Rough figures, taken from calculations and perturbed at random

## β-Ga2O3, Ga–Zn complex (Ga_i–Zn_Ga)
approximate HSE results
E_bind (isolated defects minus complex) for neutral pair from neutral constituents: 4.16 eV

## zircon-type HfSiO4, H–H complex (H_i–H_i)
approximate HSE results
E_bind (isolated defects minus complex) for Fermi level at the valence band maximum: -0.28 eV

## alpha-Ge, P–C complex (P_Ge–C_Ge)
approximate HSE results
E_bind (isolated defects minus complex) for Fermi level in the middle of the gap: -0.24 eV

## bixbyite Y2O3, Hf–F complex (Hf_Y–F_O)
approximate HSE results
E_bind (isolated defects minus complex) for Fermi level in the middle of the gap: -0.09 eV

## cubic CaF2, vacancy–O complex (V_F–O_F)
approximate HSE results
remark: the host may rearrange around O_F–v_F(+2)
ε(+/2+) − E_v: 1.67 eV

## wurtzite BeO [P63mc], Li on Be's site next to a vacancy of O
approximate HSE results
E_bind (isolated defects minus complex) for neutral pair from neutral constituents: 4.32 eV

## HfO2 [Pca21], Mg on Hf's site next to interstitial H
approximate HSE results
E_bind (isolated defects minus complex) for Mg_Hf²⁻ + H_i⁺ ⇌ (Mg_Hf-H_i)⁻: 0.66 eV

## baddeleyite (ZrO2), zirconium–oxygen divacancy (V_Zr–V_O)
approximate HSE results
remark: v_Zr can rearrange into a lower defect
E_bind (isolated defects minus complex) for V_O²⁺ + V_Zr⁴⁻ ⇌ (V_O-V_Zr)²⁻: 3.23 eV

## wurtzite AlN [P6_3mc], H–H complex (H_i–H_i)
approximate HSE results
ε(0/2+) − E_v: 2.38 eV

## ordered ferroelectric Hf0.5Zr0.5O2 [Pc], Fe_i migration, q=+3, unpaired electrons: 1
approximate r²SCAN results
remark: If the spin changes on the way, to 3 unpaired electrons, the barrier in r2SCAN in the smaller cell could be as low as 2.37 eV; If the spin changes on the way, to 5 unpaired electrons, the barrier in r2SCAN could be as low as 2.23 eV; If the spin changes on the way, to 5 unpaired electrons, the barrier in HSE06 could be as low as 2.06 eV
ΔE_m ([1 0 0] direction): 3.21 eV

## low quartz (SiO2), F–F complex (F_i–F_O)
approximate HSE results
ε(2−/0) − E_v: 6.65 eV

## zinc blende BAs, Be–As complex (Be_B–As_B)
approximate HSE results
E_bind (isolated defects minus complex) for Fermi level at the valence band maximum: 0.89 eV

## La2O3 [P-3m1], Fe migration by the interstitial mechanism, hexagonal, charge +3, unpaired electrons: 5
approximate r²SCAN results
remark: The lowest form's or the saddle's largest moves, in the smaller cell and then in HSE06, add up to over 0.8 Å, so HSE06's value is less sure
ΔE_m for migration in the (0 0 1) plane: 0.91 eV

## InGaZnO4 [P2/m], S migration by the interstitial mechanism, ordered crystalline, charge +2
approximate HSE results
ΔE_m ([0 1 0] direction): 1.42 eV

## alpha-quartz GeO2 [P3_121], Y–Si complex (Y_Ge–Si_Ge)
approximate HSE results
remark: Si_Ge–Y_Ge can rearrange into a lower defect; the host may rearrange around Si_Ge–Y_Ge(+1); the host may rearrange around Si_Ge–Y_Ge(+2)
ε(+/2+) − E_v: 1.44 eV

## rock salt MgO [Fm-3m], Sn_i migration, q=+2
approximate r²SCAN results
ΔE_m for 3D migration: 1.6 eV

## bixbyite In2O3 [Ia-3], Hf on In's site next to a vacancy of In
approximate HSE results
E_bind (isolated defects minus complex) for neutral pair from neutral constituents: 0.89 eV

## alpha-Al2O3, Cu–N complex (Cu_i–N_O)
approximate HSE results
ε(2+/3+) − E_v: 0.9 eV

## wurtzite GaN, H–Be complex (H_i–Be_Ga)
approximate HSE results
E_bind (isolated defects minus complex) for Fermi level at the conduction band minimum: 1.12 eV

## 4H-SiC, Be–B complex (Be_Si–B_C)
approximate HSE results
remark: B_C–Be_Si(+2) can rearrange into a lower defect; B_C–Be_Si(+2) has rearranged away from the named sites; B_C–Be_Si can rearrange into a lower defect
ε(−/2+) − E_v: 0.49 eV

## ZrSiO4 [I4_1/amd], vacancy–P complex (V_Si–P_Si)
approximate HSE results
remark: P_Si–v_Si(+1) can rearrange into a lower defect; the host may rearrange around P_Si–v_Si(+1); P_Si–v_Si can rearrange into a lower defect
ε(0/+) − E_v: 1.4 eV

## GaSb [F-43m], Ni migration by the interstitial mechanism, zinc-blende, charge 0
approximate r²SCAN results
ΔE_m for 3D migration: 0.55 eV

## rhombohedral LaAlO3 [R-3c], Hf on Al's site next to a vacancy of La
approximate HSE results
remark: the host may rearrange around Hf_Al–v_La(0)
E_bind (isolated defects minus complex) for neutral pair from neutral constituents: 4.99 eV

## orthorhombic Si2N2O [Cmc2_1], Ag_i migration, q=+1
approximate r²SCAN results
ΔE_m ([0 0 1] direction): 0.44 eV

## diamond (C), C–Ge complex (C_i–Ge_C)
approximate HSE results
remark: Ge_C–C_i(-2) may not be converged
ε(2−/−) − E_v: 5.1 eV

## cubic GaAs, Ga–Cu complex (Ga_As–Cu_Ga)
approximate HSE results
remark: Cu_Ga–Ga_As(+2) can rearrange into a lower defect; Cu_Ga–Ga_As can rearrange into a lower defect
E_bind (isolated defects minus complex) for Fermi level at the valence band maximum: 2.35 eV

## bulk 2H-WS2 [P6_3/mmc], Sb_i migration, q=0, unpaired electrons: 1
approximate r²SCAN results
remark: r2SCAN's barrier changed by -0.34 eV from the smaller supercell to the larger, so it may not be converged in the cell's size
ΔE_m for migration in the (0 0 1) plane: 0.64 eV

## zinc-blende ZnS [F-43m], S vacancy
approximate HSE results
ε(−/0) − E_v: 3.17 eV

## zinc blende Si0.5Ge0.5, Ga–C complex (Ga_Si–C_Si), ordered alloy
approximate HSE results
remark: C_Si–Ga_Si(-1) can rearrange into a lower defect; C_Si(0) can rearrange into a lower defect
E_bind (isolated defects minus complex) for Fermi level in the middle of the gap: 0.33 eV

## zinc blende AlAs [F-43m], Li_i migration, q=+1
approximate r²SCAN results
ΔE_m for 3D migration: 0.07 eV

## 2H-MoS2 [P6_3/mmc], P–N complex (P_S–N_S)
approximate HSE results
remark: N_S–P_S(-2) has its parts in two layers
E_c − ε(2−/0): 0.19 eV

## BN [F-43m], Ni migration by the interstitial mechanism, zinc-blende, charge +2, unpaired electrons: 2
approximate r²SCAN results
ΔE_m for 3D migration: 1.23 eV